Surrogate-model predictions

estimated r2SCAN+rVV10 gives rhenium(0001) on tungsten carbide (11$\bar{2}$0) a work of separation of 5.17 J/m². estimated r2SCAN+rVV10 gives titanium dioxide (001) (anatase structure) covered by iridium(001) (remark: this method failed a lab check: a work of adhesion's change between two substrates) a work of separation of 1.77 J/m². estimated r2SCAN+rVV10 gives P4/nmm ZrS(001) on F-43m CuCl(110) (remark: this method failed a lab check: work of separation) a work of separation of 0.53 J/m². estimated r2SCAN+rVV10 predicts that titanium monoboride (101) on IrGe$_4$(10$\bar{1}$0) has a work of separation of 4.25 J/m². estimated r2SCAN+rVV10 gives tantalum triselenide (001) on neodymium orthoborate (101) (remark: this method failed a lab check: work of separation) a work of separation of 0.51 J/m². estimated r2SCAN+rVV10 predicts that R-3m RbLuSe2(10-14) on P63/mmc CuAlO2(11-20) has a work of separation of 0.72 J/m². estimated r2SCAN+rVV10 gives lead metaantimonate (11$\bar{2}$0) on silicon carbide (111)B [F$\bar{4}$3m] a work of separation of 3.39 J/m². estimated r2SCAN+rVV10 predicts that dysprosium dihydride (110) on tantalum triselenide (10$\bar{2}$) has a work of separation of 1.5 J/m².